Estimated by a model fitted to DFT

At the estimated r²SCAN+rVV10 level, I4/mcm Ni2B(211) on I-42d CuGaS2(110) (remark: this method failed a lab check: work of separation) shows an ideal work of separation of 1.77 J m-2.

According to estimated r²SCAN+rVV10, P4/nmm LaCuOS(101) on Fm-3m SnTe(111) has an ideal work of separation of 0.69 J m-2.

At the estimated r²SCAN+rVV10 level, MgSe (100) (Fm-3m) covered by Ta3AlC2 (0001) (P63/mmc) (remark: this method failed a lab check: work of separation) shows an ideal work of separation of 1.59 J m-2.

According to estimated r²SCAN+rVV10, Cu3Sn (100) (Pmmn) covered by TiH2 (101) (I4/mmm) has an ideal work of separation of 1.84 J m-2.

At the estimated r²SCAN+rVV10 level, In (001) (I4/mmm) covered by V3B4 (001) (Immm) shows an ideal work of separation of 3.1 J m-2.

At the estimated r²SCAN+rVV10 level, R-3c Ga2O3(01-12) on Pnna SnWO4(010) shows an ideal work of separation of 0.79 J m-2.

According to estimated r²SCAN+rVV10, Pca21 ZrO2(100) on Fm-3m KI(100) has an ideal work of separation of 0.45 J m-2.

According to estimated r²SCAN+rVV10, TaB (111) (Cmcm) covered by TbTe (100) (Fm-3m) has an ideal work of separation of 1.87 J m-2.

According to estimated r²SCAN+rVV10, YZn (100) (Pm-3m) covered by MnPt (110) (P4/mmm) has an ideal work of separation of 3.39 J m-2.

At the estimated r²SCAN+rVV10 level, TiS3 (001) (P21/m) covered by NaBr (100) (Fm-3m) shows an ideal work of separation of 0.22 J m-2.

According to estimated r²SCAN+rVV10, Y3Ge5 (010) (Fdd2) covered by Pd2Si (10-10) (P-62m) has an ideal work of separation of 2.44 J m-2.

At the estimated r²SCAN+rVV10 level, ZrS3 (001) (P21/m) covered by Ti3AlN (110) (Pm-3m) (remark: this method failed a lab check: work of separation) shows an ideal work of separation of 3.99 J m-2.

According to estimated r²SCAN+rVV10, P63/mmc AlTi4N3(0001) on I41/a SrWO4(001) (remark: this method failed a lab check: work of separation) has an ideal work of separation of 2.08 J m-2.

At the estimated r²SCAN+rVV10 level, Ba2ZrO4 (001) (I4/mmm) covered by GeTe (11-20) (R3m) shows an ideal work of separation of 0.44 J m-2.

According to estimated r²SCAN+rVV10, TmOI (001) (P4/nmm) covered by Cu (110) (Fm-3m) (remark: this method failed a lab check: work of separation) has an ideal work of separation of 0.62 J m-2.

According to estimated r²SCAN+rVV10, IrO2 (100) (P42/mnm) covered by MgAu (110) (Pm-3m) has an ideal work of separation of 3.21 J m-2.